Surrogate-model predictions

{"compound": "Pm-3m NdHg(111) on F-43m GaP(110)", "method": "ML-estimated r²SCAN+rVV10", "remark": "this method failed a lab check: work of separation", "work of separation [J m-2]": 1.7}
{"compound": "calcium ferrite-type SrIn2O4(100) deposited on rhombohedral AgScO2(0001)", "method": "ML-estimated r²SCAN+rVV10", "work of separation [J m-2]": 2.1}
{"compound": "cubic Laves phase MgCu2(111) deposited on orthorhombic FeAl3Si2(110)", "method": "ML-estimated r²SCAN+rVV10", "work of separation [J m-2]": 3}
{"compound": "MgCu2-type ZrW2(111) deposited on cubic BaO(100)", "method": "ML-estimated r²SCAN+rVV10", "remark": "this method failed a lab check: work of separation", "work of separation [J m-2]": 1.5}
{"compound": "trigonal PtSe2(0001) deposited on cubic Ir(111)", "method": "ML-estimated r²SCAN+rVV10", "work of separation [J m-2]": 1.7}
{"compound": "P6322 Ni3N(10-11) on P4mm PbTiO3(100)", "method": "ML-estimated r²SCAN+rVV10", "remark": "this method failed a lab check: work of separation", "work of separation [J m-2]": 2}
{"compound": "tetragonal SnO2(100) deposited on C54 RuAl2(111)", "method": "ML-estimated r²SCAN+rVV10", "work of separation [J m-2]": 2.1}
{"compound": "Fm-3m Ni(111) on Fd-3m Ge(111)", "method": "ML-estimated r²SCAN+rVV10", "remark": "this method failed a lab check: work of separation", "work of separation [J m-2]": 2.8}
{"compound": "R-3m RbDyS2(0001) on Cmcm CaSO4(100)", "method": "ML-estimated r²SCAN+rVV10", "work of separation [J m-2]": 0.3}
{"compound": "I4/m Hf5Te4(110) on Cmce Ga(100)", "method": "ML-estimated r²SCAN+rVV10", "work of separation [J m-2]": 1.2}
{"compound": "I41/amd Mo2N(001) on Fm-3m AgCl(100)", "method": "ML-estimated r²SCAN+rVV10", "remark": "this method failed a lab check: work of separation", "work of separation [J m-2]": 1.6}
{"compound": "monoclinic BiO2(100) deposited on rhombohedral InF3(01-12)", "method": "ML-estimated r²SCAN+rVV10", "work of separation [J m-2]": 0.4}
{"compound": "antifluorite Rh2P(110) deposited on NaCl-type NaI(110)", "method": "ML-estimated r²SCAN+rVV10", "remark": "this method failed a lab check: work of separation", "work of separation [J m-2]": 0.7}
{"compound": "cubic LaMg(100) deposited on hexagonal Ru7B3(10-10)", "method": "ML-estimated r²SCAN+rVV10", "work of separation [J m-2]": 3.9}
{"compound": "β-Co(111) deposited on tetragonal Sr4As2O(001)", "method": "ML-estimated r²SCAN+rVV10", "remark": "this method failed a lab check: work of separation", "work of separation [J m-2]": 1.2}
{"compound": "Pd-terminated PdCoO2(0001) (delafossite type)–Tl(0001) interface", "method": "ML-estimated r²SCAN+rVV10", "remark": "this method has passed no lab check, and failed one on pairs that react", "work of separation [J m-2]": 2.9}
{"compound": "hexagonal MoC(11-20) deposited on hexagonal MnTe(10-12)", "method": "ML-estimated r²SCAN+rVV10", "remark": "this method failed a lab check: work of separation", "work of separation [J m-2]": 1.9}
{"compound": "Fm-3m RbI(100) on P42/nmc ZrO2(100)", "method": "ML-estimated r²SCAN+rVV10", "work of separation [J m-2]": 0.6}
{"compound": "cubic Laves phase YRh2(100) deposited on hexagonal LaGa2(0001)", "method": "ML-estimated r²SCAN+rVV10", "work of separation [J m-2]": 3.2}
{"compound": "P63/mmc YSF(0001) on Pm-3m CsPbF3(100)", "method": "ML-estimated r²SCAN+rVV10", "work of separation [J m-2]": 0.7}
{"compound": "tetragonal WSi2(110) deposited on rhombohedral NaLuS2(10-14)", "method": "ML-estimated r²SCAN+rVV10", "remark": "this method failed a lab check: work of separation", "work of separation [J m-2]": 1.1}
{"compound": "cubic HoTe(100) deposited on tetragonal Ag2BaGeS4(001)", "method": "ML-estimated r²SCAN+rVV10", "remark": "this method failed a lab check: work of separation", "work of separation [J m-2]": 0.8}
{"compound": "tetragonal Y2BiO2(101) deposited on monoclinic NbTe2(10-1)", "method": "ML-estimated r²SCAN+rVV10", "work of separation [J m-2]": 1}
{"compound": "γ-Mg2GeO4(110) deposited on rhombohedral LiCoO2(10-14)", "method": "ML-estimated r²SCAN+rVV10", "work of separation [J m-2]": 1.2}